# Approximate values from a learned model for materials that may not exist

orthorhombic ThGa2 [Cmcm] by ML-r²SCAN → reflectance (450 nm) 53.8 %